BaMnSn3 [I4mm] | ML-DFT-r2SCAN | shear elastic modulus: 24.3 GPa
melt-quenched amorphous Zr0.92Al0.08OxNy (N/(N+O) = 0.05) | ML-r2SCAN with HSE06's shift (remark: a learned potential made the glass; this method failed a lab check) | predicted Tauc gap energy ET: 4.34 eV
NiSi2(111)–1L PdSe2 interface | ML-r2SCAN+rVV10 | energy per unit area to separate the interface into unrelaxed slabs: 1.84 J/m2
La5Si3 [P63/mcm], La migration by the vacancy mechanism, path: the easiest | ML-r2SCAN on a learned potential's paths | Em: 0.71 eV
SrAlSn3 [P3] | ML-DFT-r2SCAN | ωp: 3.75 eV
FrPrO2 [P2_1/c], (102) facet, from the bulk band edges | ML-DFT-HSE06 (remark: 4f levels left out) | valence band maximum below the vacuum level: 4.10 eV
chalcopyrite CuAlTe2(110) with a hexagonal Sr(0001) overlayer | ML-r2SCAN+rVV10 (remark: this method failed a lab check) | ideal work of separation: 1.37 J/m2
RuO2/Si(100) metal-semiconductor junction | ML-r2SCAN with HSE06 band edges (remark: this method failed a lab check) | Schottky barrier height for electrons: 0.52 eV
CaPd3Zn2 [P6/mmm] | ML-DFT-r2SCAN | bulk modulus B: 112 GPa
Tl(10-10)–1L MoTe2 interface | ML-r2SCAN+rVV10 | energy per unit area to separate the interface into unrelaxed slabs: 0.43 J/m2
Y2AgBiAl2Ti2O12 [P1] | ML-DFT-r2SCAN | hole effective mass: 5.3 mₑ
CoRuGaGe [F-43m] | ML-DFT-r2SCAN | predicted energy band gap: 0.00 eV
Ti5Rh4Zn [P4/mmm] | ML-DFT-r2SCAN | shear elastic modulus: 57 GPa
amorphous Zn45Sn39Ga11In5 oxide | ML-DFT-r2SCAN (remark: a learned potential made the glass) | dielectric constant κ (static): 14.4
LaIr [Pmmn], (100) facet | an ML model of the study of adsorption in HSE06+D4 (starting from r2SCAN+rVV10's structures) | HSE06-D4 adsorption energy of CO: -2.59 eV
melt-quenched amorphous Ta0.63Si0.31Ti0.06O2.315 | ML-r2SCAN+rVV10 (remark: a learned potential made the glass) | E-modulus: 81 GPa